Estimates only: a machine-learned model predicted what each named method would give, and no value below is a calculation or measurement. Some random noise has been added.

Within the ML-predicted r2SCAN approximation, the segregation energy (minimum dopant energy over interface sites minus its energy within the semiconductor) for interstitial W at the junction of Mg and Si(111) (remark: an idealized interface) takes the value -1.05 eV.
Modelling P substituting for C directly beside a single C interstitial in 3C-SiC (remark: all defects neutral) with ML-predicted HSE06, one finds that the defect-defect binding energy is about 0.7 eV.
If ML-predicted r2SCAN is used for the Nb interstitial at the boundary between Si(001) and a film of NiZn (remark: an idealized interface), the resulting solute segregation energy (energy with the dopant at its preferred interface site less that with it in the semiconductor) is -1.9 eV.
For interstitial vanadium next to Mo occupying one Ti site in tetragonal SrTiO3 (remark: all defects neutral), the ML-predicted HSE06 pairwise binding energy is about 3.03 eV.
Evaluating the attachment energy (one extra neutral interstitial joining a neutral cluster, positive if bound) for a complex of one vacancy and four Se on adjoining lattice sites in germanium with Au at an interstitial site attached with ML-predicted HSE06 gives 1.7 eV.
The predicted work of adhesion (energy per area to part the interface into relaxed surfaces, leaving the impurity where the energy is lower) for Ir(111) bonded to delafossite-type PtCoO2(01-12) with 13.0 H atoms per square nanometre in between (remark: not checked against measurements), using ML-predicted r2SCAN, is 1.0 J/m2.
Applied to an extra Ta atom between lattice sites as a nearest neighbour of Be occupying one Ge site in germanium, ML-predicted HSE06 gives the neutral-pair binding energy as 1.86 eV.
Evaluating the best-site segregation energy (interface minus semiconductor interior) for Bi on the Si sublattice located at the SiGe(001)/Mo2C boundary (remark: an idealized interface) with ML-predicted r2SCAN gives -0.5 eV.
With exchange and correlation described by ML-predicted HSE06, the neutral-interstitial binding energy for the defect in Ge made by adding an extra Al atom between lattice sites to a vacant site bordered by three Be in substitutional positions is about 3.15 eV.
For a complex of Zr at a site normally held by Ce and an interstitial Fe atom at nearest-neighbour separation in CeO2 (Fm-3m), the ML-predicted HSE06 defect-pair binding energy (all species neutral, positive for attraction) is 1.47 eV.
